Surrogate-model predictions

| formula | method | remark | work of separation [J/m²] |
|---|---|---|---|
| Cmcm ZrSi2(021) on P63/mmc Ru(10-11) | ML-estimated r²SCAN+rVV10 | - | 4.84 |
| Cmcm YGe(111) on Pnma GeS(100) | ML-estimated r²SCAN+rVV10 | this method failed a lab check: work of separation | 0.9 |
| tetragonal W₂B(001)/cubic Sr₃SnO(100) | ML-estimated r²SCAN+rVV10 | - | 2.3 |
| P63/mmc V2GaC(10-10) on I-42d AgInS2(101) | ML-estimated r²SCAN+rVV10 | this method failed a lab check: work of separation | 1.16 |
| body-centered tetragonal In(001)/monoclinic NbTe₂(101̄) | ML-estimated r²SCAN+rVV10 | - | 0.59 |
| hexagonal MoN(112̄0)/tetragonal TaO₂(101) | ML-estimated r²SCAN+rVV10 | - | 3.5 |
| Li(110) on SrMoO4(001) (scheelite structure) | ML-estimated r²SCAN+rVV10 | this method failed a lab check: a work of adhesion's change between two substrates | 1.23 |
| Pm-3m SrHg(110) on P31c Si3N4(10-10) | ML-estimated r²SCAN+rVV10 | this method failed a lab check: work of separation | 2.33 |
| tetragonal Ta₃B₂(100)/cubic Ge(100) | ML-estimated r²SCAN+rVV10 | this method failed a lab check: work of separation | 2.97 |
| cubic ZrRh₃(100)/cubic LiBr(110) | ML-estimated r²SCAN+rVV10 | this method failed a lab check: work of separation | 0.96 |
| Fm-3m Pd(100) on Fd-3m TiW(110) [bcc (110)] | ML-estimated r²SCAN+rVV10 | - | 5.35 |
| NaF(110) (rock salt structure) covered by Nb(110) | ML-estimated r²SCAN+rVV10 | this method failed a lab check: a work of adhesion's change between two substrates | 0.9 |
| Pnma TlAgTe(001) on R-3m Sb2Te2Se(0001) | ML-estimated r²SCAN+rVV10 | - | 0.24 |
| orthorhombic AuSn₄(010)/chalcopyrite AgAlTe₂(101) | ML-estimated r²SCAN+rVV10 | this method failed a lab check: work of separation | 0.46 |
| bcc Mo(110)/hexagonal Pt₂Ge(101̄0) | ML-estimated r²SCAN+rVV10 | - | 4.35 |
| body-centered tetragonal In(110)/orthorhombic SrSn(111) | ML-estimated r²SCAN+rVV10 | - | 1.03 |
| fcc Rh(100)/cubic Nb₃Sn(100) | ML-estimated r²SCAN+rVV10 | - | 5.2 |
| P63/mmc Cd(10-11) on Fm-3m Li3Sb(111) | ML-estimated r²SCAN+rVV10 | this method failed a lab check: work of separation | 0.83 |
| cubic Fe(100)/orthorhombic Bi₂TeO₅(100) | ML-estimated r²SCAN+rVV10 | this method failed a lab check: work of separation | 1.52 |
| cubic Fe(110)/cubic LaNi₂(100) | ML-estimated r²SCAN+rVV10 | - | 3.23 |
| trigonal Zr₅Te₆(112̄0)/cubic Rb₂PtCl₆(110) | ML-estimated r²SCAN+rVV10 | this method failed a lab check: work of separation | 1.1 |
| C-terminated Ti₃AlC(111) (antiperovskite structure) covered by In(101) | ML-estimated r²SCAN+rVV10 | this method has passed no lab check, and failed one on pairs that react | 2.11 |
| orthorhombic Ca₂Ge(001)/cubic CdTe(111)B | ML-estimated r²SCAN+rVV10 | - | 1.23 |
| rhombohedral Ti₅Al₂C₃(0001)/orthorhombic Pd₃S(111) | ML-estimated r²SCAN+rVV10 | - | 4.52 |